crystal, symmetry, method, remark, predicted bandgap energy [eV]
ordered Ba0.4Sr0.6O, Cmcm, ML-r2SCAN, -, 2.90
Rh3TaZn2, Cmmm, ML-r2SCAN, -, 0.00
Si11H24C11O6F12, Cc, ML-r2SCAN+rVV10, -, 5.01
MgZrNiIr, F-43m, ML-r2SCAN, -, 0.00
Cd2Al3Sb3Te2, C2, ML-r2SCAN, -, 1.67
AsNi5P3Zn2, R3m, ML-vdW-DF-cx, -, 0.00
SbTiZr2, Ama2, ML-r2SCAN, -, 0.00
Al4PtRh2Ru, P4/mmm, ML-r2SCAN, -, 0.00
Ca2O14Sr3Y2Zr3, P-3m1, ML-TASK, -, 4.61
Al2ZrS3, P21/m, ML-r2SCAN+rVV10, -, 0.00
AgSnTm, F-43m, ML-r2SCAN+rVV10, 4f levels left out, 0.00
Ag2I7InMg, Pnma, ML-r2SCAN, -, 1.81
Co2N2TeY3, P1, ML-r2SCAN, -, 0.00
Au2S3Zr, Pm, ML-r2SCAN+rVV10, -, 0.14
Hf2S, C2/m, ML-r2SCAN+D4, -, 0.00
SrCu8Au4Zn, I4/mcm, ML-r2SCAN, -, 0.00
BiH6Pb3SiZr, Pmc21, ML-r2SCAN, -, 0.00
Hf12CrSn5C6, P-62m, ML-r2SCAN+rVV10, -, 0.00
O8Sn2Ti3, R-3m, ML-r2SCAN, -, 1.48
Sc4TeSeS4, P2/c, ML-r2SCAN, -, 0.66
Cs3F6InRb2, C2/m, ML-r2SCAN+rVV10, -, 3.79
RhAu5Fe2, Immm, ML-r2SCAN, -, 0.00
Ce3Cu12Pd2Rh9, P6/mmm, ML-r2SCAN, -, 0.00
AgB2LiSe4, P2221, ML-r2SCAN, -, 2.32
MnO6SnZn2, R-3m, ML-r2SCAN+U+rVV10, -, 1.94
PbAgAlS3, Pnma, ML-r2SCAN+rVV10, -, 1.71
C7H13NO8, P21, ML-r2SCAN+rVV10, -, 4.90
CuNi5Ir4PdPt, I4/mmm, ML-r2SCAN, -, 0.00
Al16B7Zr6, R3m, ML-r2SCAN, -, 0.00
Ba5O12Zr4, P2/c, ML-r2SCAN, -, 0.00
La2Mg4OPd, Amm2, ML-r2SCAN, -, 0.00
In4Ir2La, Pnma, ML-r2SCAN, -, 0.00